ML-DFT-r2SCAN predicts that Sc6Nb3C8 (P1) has a plasma frequency of 2.18 eV. ML-DFT-r2SCAN gives Mo4Pt3 (P6/mmm) a plasma frequency of 5.34 eV. ML-DFT-r2SCAN gives NbZnAlSi (Imm2) a plasma frequency of 2.68 eV. ML-r²SCAN+rVV10 gives Y3RuSb6 (R-3m) a plasma frequency of 3.38 eV. ML-DFT-r2SCAN gives MgCuAlIn (F-43m) a plasma frequency of 7.88 eV. ML-DFT-r2SCAN gives MgPdS2 (P-3m1) a plasma energy in r2SCAN of 2.08 eV. ML-DFT-r2SCAN gives Sr5CuSiAu6 (Cmmm) a plasma frequency of 3.26 eV. ML-DFT-r2SCAN predicts that MgIn6Ga9Ge2Ir12 (P-4m2) has a plasma frequency of 3.88 eV. ML-r²SCAN+rVV10 gives Sc5CoSb2 (Pbam) a plasma frequency of 1.39 eV. ML-DFT-r2SCAN predicts that Sc6Ge2SbS3 (P3) has a plasma frequency of 2.66 eV. ML-DFT-r2SCAN predicts that Fe4Ni3Ir (Cm) has a plasma frequency of 4.61 eV. ML-DFT-r2SCAN gives Sc8Ag2In (C2/m) a plasma frequency of 1.49 eV. ML-DFT-r2SCAN predicts that Y7Hf (Fm-3m) has a plasma frequency of 2.31 eV. ML-r²SCAN+rVV10 predicts that ZrCu2As2 (P-3m1) has a plasma frequency of 2.67 eV. ML-DFT-r2SCAN predicts that LaGa2GeTe2IrPd6 (P21/m) has a plasma frequency of 3.21 eV. ML-r²SCAN+rVV10 predicts that Sr3InBSb4 (C2/m) has a plasma frequency of 0.99 eV. ML-DFT-r2SCAN gives Zr2CuZn (P4/mmm) a plasma frequency of 3.73 eV. ML-DFT-r2SCAN predicts that NiTiS2 (R-3m) has a plasma frequency of 1.87 eV. ML-r²SCAN, from the Fermi surface predicts that Ta2MoIn (Fm-3m) has a mean plasma frequency of 4.52 eV. ML-DFT-r2SCAN predicts that Ti2Ta2FeIn (Amm2) has a plasma frequency of 2.15 eV. ML-DFT-r2SCAN predicts that CrAu14Sn (Amm2) has a plasma frequency of 5.16 eV. ML-DFT-r2SCAN predicts that Sr2PtAuAl4 (Amm2) has a plasma energy in r2SCAN of 4.20 eV. ML-DFT-r2SCAN predicts that Ag8Zn4Ge (C2/m) has a plasma frequency of 6.18 eV. ML-DFT-r2SCAN gives Hf10Zr4Cu3N4 (Pbam) a plasma frequency of 2.07 eV.